Estimates, from a fitted model

For each compound: ML-estimated out-of-plane lattice constant [ångströms]; ML-estimated total thermal conductivity [W m⁻¹ K⁻¹]; ML-estimated enthalpy of formation [eV atom⁻¹]; ML-estimated average atomic volume [Å³]
Ni2Ta2SrO8 (I4_1cd, #110) | 15.65 2.49 -2.60 11.6
Ni2PrAs2 (I4/mmm, #139) | 9.85 14.9 -0.86 16.4
Mn2Co3.46Ge0.54 (P6_3/mmc, #194) | 6.85 12.7 -0.19 12.0
Co4LaSi (P6/mmm, #191) | 4.788 12.6 -0.35 14.6
K0.95Ni1.6Co0.4Se2 (I4/mmm, #139) | 14.67 2.61 -0.62 20
As3CsO12Sn2 (R-3c, #167) | 14.04 4.11 -1.73 15.2
Eu2Be3Cu9As7 (P-6) | 4.508 6.3 -0.41 15.5
In2.75RuZn0.25 (P4_2/mnm, #136) | 7.50 5.5 -0.20 21
Nd2Si2.5Al0.79O3.5N3.21 (P-42_1m, #113) | 5.26 3.85 -2.52 12.9
IrCeAs (I4_1md, #109) | 10.30 2.04 -1.12 21
Zr4YbSrN7 (P6_3mc, #186) | 11.23 4.94 -1.80 13.2
Cr2SrK2O8 (R-3m, #166) | 16.80 1.92 -2.26 15.2
Rb3K21Te12O16 (R-3c, #167) | 13.32 0.93 -1.43 29
KNiBC2O11 (P6122) | 10.15 2.57 -1.12 14.3
Ir0.72Re0.28 (P63/mmc) | 5.61 61 -0.19 14.1
GaLiNa2F6 (P-3m1, #164) | 9.68 2.78 -3.10 11.3
CeLu4Os4 (P42/n) | 6.88 3.77 -0.39 21
ZrB2W2 (P4/mbm, #127) | 3.902 44.5 -0.58 12.4
Ta3KSe2O12 (P6_3, #173) | 11.98 1.95 -2.30 14.9
SrCu2Al9 (P6/mmm) | 6.41 42.6 -0.20 18.0
W0.81Zr0.0255Tb0.0085B2 (P6/mmm, #191) | 7.12 34.8 -0.31 8.7
Y0.65Cr0.35 (P63/mmc) | 8.00 2.90 0.03 25
EuCu2Si0.72Ge1.28 (I4/mmm, #139) | 10.81 26.7 -0.49 17.3
AgLaCs2Br6 (P4/nbm, #125) | 9.34 0.320 -1.90 37